Surrogate-model predictions for real and hypothetical materials.

At the ML-RPBE level, the (100) facet of tetragonal VRh5Zn4 in P4/mmm shows an adsorption energy of C by RPBE of 1.70 eV. At the ML-DFT-r2SCAN level, the (001) facet of monoclinic Li3MgAg2 in C2/m shows an adsorption energy of CO by r2SCAN of -0.78 eV. According to an ML model of the study of adsorption in HSE06 (starting from r2SCAN's structures), the (001) surface of Cu2ZnGeSe4 in I-42m has an adsorption energy of OH by HSE06 of 1.32 eV. At the ML-RPBE level, the (10-14) facet of rhombohedral YTaC2 in R-3m shows an adsorption energy of S by RPBE of -1.46 eV. According to ML-DFT-r2SCAN, the (0001) surface of Ta4VS8 in P63/mmc has an adsorption energy of H2O by r2SCAN of -1.32 eV. At the ML-DFT-r2SCAN level, the (100) facet of cubic PdHgS in P213 shows an adsorption energy of CH3 by r2SCAN of 0.89 eV. According to ML-DFT-r2SCAN, the (110) facet of cubic Pd3Al in Fm-3m has an adsorption energy of NH3 by r2SCAN of -0.95 eV. At the ML-RPBE level, the (001) facet of tetragonal YNiGa6 in P4/mmm shows an adsorption energy of O by RPBE of -0.77 eV.